# room-temperature ML-estimated Debye temperature for K2Ga3AgSe6
value = '210 K'
# room-temperature ML-estimated Debye temperature for Nb3SbO6
value = '420 K'